A fitted model's guesses for possibly hypothetical materials (not calculations).

BaCu2S4 [P42/mnm]; ML-HSE06 + SOC; mean electron effective mass 0.87 electron masses
Fr2AlLa6SnTe6 [Fm-3m]; ML-r2SCAN+rVV10; shear modulus 21.9 GPa